Approximate values: calculated results with some random noise added.

Result for Pb substituting for Ge or Si at the Si/Si<sub>0.75</sub>Ge<sub>0.25</sub>(001) interface (areal density 0.83 × 10¹⁴ cm⁻²) (remark: the alloy is an ordered stand-in), approximate r2SCAN meta-GGA level, segregation energy (from the interior of Si): about -0.06 eV.
As for GaP on Si(001) with Mg incorporated on Si sites at the interface (areal density 1.69 × 10¹⁴ cm⁻²), the segregation energy (from the interior of Si) with approximate r2SCAN meta-GGA comes out at about -1.28 eV.
Our approximate r2SCAN meta-GGA estimate of the segregation energy (from the interior of Ge) for interstitial F at the GaAs/Ge(001) interface (areal density 1.55 × 10¹⁴ cm⁻²) is about -0.6 eV.
Going by approximate r2SCAN meta-GGA, the segregation energy (from the interior of In0.5Al0.5P) for the In<sub>0.5</sub>Al<sub>0.5</sub>P/In<sub>0.5</sub>Ga<sub>0.5</sub>P(001) heterojunction with an interfacial Se_P defect (areal density 0.78 × 10¹⁴ cm⁻²) should be -0.05 eV.
We consider Be in place of Ga or In at the interface of In0.5Ga0.5As on InP(001) (1.43×10¹⁴ per cm²), for which the approximate HSE06 hybrid DFT segregation energy (from the interior of InP) is -0.26 eV.
